ML-r2SCAN+rVV10 predicts that bilayer PdSeS (remark: this method failed a lab check) has a work of adhesion (Wad) of 0.413 J m-2.
ML-r2SCAN+rVV10 gives bilayer NbOCo₂ (remark: this method failed a lab check) a work of adhesion (Wad) of 0.416 J m-2.
ML-r2SCAN+rVV10 gives bilayer YTe₃ (remark: this method failed a lab check) a work of adhesion (Wad) of 0.380 J m-2.
ML-r2SCAN+rVV10 predicts that bilayer TaNiTe2 (remark: this method failed a lab check) has a work of adhesion (Wad) of 0.372 J m-2.